ScPtRhAl (F-43m) by ML-r2SCAN -> plasma frequency 5.70 eV
MgxZn1−xO (x = 0.3125)/AlN heterostructure on a (0001) ZnO substrate by ML-HSE06 with spin–orbit coupling (remark: this method failed a lab check) -> electron barrier from Mg0.3125Zn0.6875O into AlN 1.23 eV
Ti8GaC4 (I4/m), (110) surface by ML-r2SCAN -> work function φ 3.43 eV
film of Fe(110) on diamond-type C(110) by ML-r2SCAN+rVV10 with HSE06 band edges -> electron injection barrier 4.03 eV
Si/Si1−xGex (x = 0.0625) heterostructure on a (001) Si0.875Ge0.125 substrate by ML-HSE06 with spin–orbit coupling (remark: this method failed a lab check) -> electron barrier from Si into Si0.9375Ge0.0625 0.04 eV
Ag2Br6Ru (No. 148) by ML-r2SCAN+rVV10 -> estimated bandgap 0.08 eV
ZrO2–HfO2–Al2O3–BaO glass (79.8 mol% ZrO2, 11.4 mol% HfO2, 3.6 mol% Al2O3, 5.2 mol% BaO) by ML-r2SCAN+rVV10 (remark: a learned potential made the glass) -> Young's modulus (Y) 132 GPa
Sr3Ga2O6 (R-3) by ML-HSE06 -> high-frequency relative permittivity 3.11
InO (No. 194) by ML-PBEsol -> ρ(300 K) 20.3 μΩ-cm
chalcopyrite-ordered As2GaIn, Cu_Ga defect by ML-r2SCAN+rVV10 with HSE06 band edges (remark: further charges may be stable) -> ε(0/-) − E_v 0.12 eV
HfAl3 on c-BN(110) by ML-r2SCAN with HSE06 band edges (remark: this method failed a lab check) -> electron injection barrier 2.73 eV
Ga(010) on HfSiO4(100) (zircon structure) by ML-r2SCAN+rVV10 with HSE06 band edges -> electron injection barrier 2.50 eV
Mo3Si/F-terminated diamond(001) stack by ML-r2SCAN with HSE06 band edges (remark: this method failed a lab check) -> electron injection barrier 1.05 eV
TiAl(110) on CaS(100), lattice match 2 by ML-r2SCAN+rVV10 with HSE06 band edges (remark: this method failed a lab check) -> electron injection barrier 0.66 eV
ScZn4Ga (P6/mmm), (10-13) surface by ML-r2SCAN -> work function φ 4.11 eV
Pd (No. 225), (111) surface by an ML model of the study of adsorption in HSE06 (starting from r2SCAN's structures) -> ΔE_ads(CO) at the HSE06 level -1.99 eV
Ta2O5–Li2O–B2O3 glass (66 mol% Ta2O5, 20 mol% Li2O, 14 mol% B2O3) by ML-r2SCAN+rVV10 (remark: a learned potential made the glass) -> ρ 6.53 g/cm^3
Mg2O7V2 (No. 12), F_O defect by ML-HSE06 (remark: further charges may be stable) -> ε(0/-) − E_v 3.93 eV
film of Al(111) on YAlO3(100) by ML-r2SCAN+rVV10 (remark: this method failed a lab check) -> work of separation W_sep 1.23 J/m²
In0.125Ga0.875As0.1875Sb0.8125/In0.3125Al0.6875As0.4375Sb0.5625 heterostructure on a (001) GaSb substrate by ML-HSE06 with spin–orbit coupling (remark: this method failed a lab check) -> hole barrier from In0.125Ga0.875As0.1875Sb0.8125 into In0.3125Al0.6875As0.4375Sb0.5625 0.45 eV
Ge8As33Te42Se6S11 glass (at.%) by ML-r2SCAN+D3 (remark: a learned potential made the glass) -> estimated E_g excluding tail states 1.19 eV
TaGe2/SiGe(110) stack by ML-r2SCAN with HSE06 band edges (remark: this method failed a lab check) -> electron injection barrier 0.69 eV
amorphous Al58N29Mg13 oxide by ML-r2SCAN+rVV10 (remark: a learned potential made the glass) -> ρ 3.32 g/cm^3
YGa2/Si(001) stack by ML-r2SCAN with HSE06 band edges (remark: this method failed a lab check) -> electron injection barrier 0.19 eV